Estimates, from a fitted model

# ML-estimated band gap [eV]; ML-estimated melting point [K]; ML-estimated volume per atom [Å^3]
AgSe is 0.82, 867, 22.7
K2RbFeF6 is 3.92, 1045, 17.16
CsSb3O8 is 3.22, 1603, 14.93
Zn0.5Mn0.5Ga2Se4 is 2.45, 1268, 24.4
Mg0.93Cr2Cu0.07Se4 is 1.38, 1532, 21.5
Yb0.15KY2.85F10 is 9.71, 1342, 13.52
LiScSe2S4 is 1.71, 810, 21.6
Ga1.7Tl0.3S2.7 is 3.03, 1214, 22.6
Cs2GeAs2 [Ibam, orthorhombic] is 1.31, 959, 36.5
CeTlAsS is 0.77, 1467, 26.2
Tb4Li12Te5Cl6O22 is 3.95, 1395, 13.96
Zn0.45Hg0.55Se is 0.73, 1240, 25.7
LiTiAg3S4 [P-43m, cubic] is 2.08, 1119, 21.9
Zn0.37SiMn0.63N2 is 3.70, 1856, 10.78
KNb3(SO6)2 is 3.43, 1139, 14.50
Cs2RuF6 is 2.17, 837, 19.22
Ag2SiP2 is 1.15, 1169, 18.11
K1.85Rb0.15Te [Fm-3m] is 2.37, 1112, 44.9
Ca2InLaO6 is 4.13, 2088, 14.06
Mn0.43Cd0.57O is 2.28, 1646, 12.32
YLaFe2O6 is 2.05, 1947, 11.83
Ca2NiWSe6 [Fm-3m, cubic] is 0.63, 1275, 22.6
Pb0.32Ba3.68Bi3S8Cl is 1.35, 1343, 28.3
Zn3SeS2 is 3.16, 1790, 20.7